triclinic Pd7Pt2SnV6 [P1]
functional: ML-DFT-r2SCAN
formation energy per atom: -0.38 eV per atom

amorphous Mo62Ti33Hf5
functional: ML-DFT-r2SCAN
remark: a learned potential made the glass
density: 8.43 g/cm3

ZnCdTe (Zn fraction 0.0625)/HgMgTe (Hg fraction 0.5625) heterostructure on a (001) CdTe substrate
functional: ML-HSE06+SOC
remark: this method failed a lab check
band offset VBM(first layer) − VBM(second layer): -0.01 eV

Sc2GeS4 [Fd-3m]
functional: ML-DFT-r2SCAN
bulk modulus B0: 70 GPa

amorphous GaAgSbTe (atomic ratio Ga:Ag:Sb:Te = 29:11:9:51)
functional: ML-DFT-r2SCAN
remark: a learned potential made the glass
static relative permittivity εr: 21.9

ZnTe(001) with a TaB overlayer
functional: ML-DFT-r2SCAN
interfacial energy γ: 2.13 J m⁻²

CsZnI3 [Cmc21]
functional: ML-DFT-HSE06
predicted band gap: 4.03 eV

BiVO4(110) (C2/c) with a Li2CN2(101) (I4/mmm) overlayer
functional: ML-r²SCAN+rVV10
remark: this method failed a lab check
ideal work of separation (W_sep): 0.77 J m⁻²

Ga8Sb7As [F-43m]
functional: ML-r²SCAN+rVV10
free-carrier plasma frequency: 1.21 eV

Si0.53125Ge0.46875/Si0.0625Ge0.9375 on Si(001)
functional: ML-HSE06+SOC
remark: this method failed a lab check
band offset VBM(first layer) − VBM(second layer): -0.50 eV

6H-SiC(000-1) with an Y2C overlayer
functional: ML-DFT-r2SCAN
interfacial energy γ: 0.99 J m⁻²

monoclinic EuGd3Li4O8 [C2/m]
functional: ML-GW (G0W0 from r²SCAN)
predicted band gap: 3.55 eV

orthorhombic Ga5SnSr6 [Cmmm]
functional: ML-DFT-r2SCAN
free-carrier plasma frequency: 4.39 eV

monoclinic Ag4Ge4N9P3Si4 [Cm], Cu interstitial (Cu_i)
functional: an ML model of the study of a defect (r²SCAN, against HSE06's band edges)
remark: further charges may be stable
energy of formation of the defect with the Fermi energy at the gap centre, in the growth limit that favours it: 2.51 eV

a-Al2O3 covered by Ti3Ni
functional: ML-DFT-r2SCAN
remark: a learned potential made the glass; this method failed a lab check
effective work function: 3.73 eV

orthorhombic Ca2CuO3 [Immm], (001) slab, from the bulk band edges
functional: ML-DFT-r2SCAN
ionization potential (IP): 3.15 eV